Compound	Symmetry	Functional	Formation enthalpy [eV per atom]
Ni2TaB3	P63/mmc	ML-DFT (r2SCAN)	-0.4
KAc6TlO2	Pm-3m	ML-r²SCAN+rVV10	-1.2